## Mg2Ti9Be3N9O4 (R-3m), (01-18) surface
ML-DFT-r2SCAN results
adsorption energy of OH by r2SCAN: -1.9 eV

## CaO3 (P-6, no. 174), (0001)-oriented surface
ML-DFT-r2SCAN results
adsorption energy of OOH by r2SCAN: 3.8 eV

## ZrTa2B (Cmmm, no. 65), (001)-oriented surface
ML-RPBE results
adsorption energy of CH3 by RPBE: -0.2 eV

## MgGa2SnAs4 (I-42m, no. 121), (102)-oriented surface
an ML model of the study of adsorption in HSE06 (starting from r²SCAN+rVV10's structures) results
adsorption energy of H by HSE06: -0.1 eV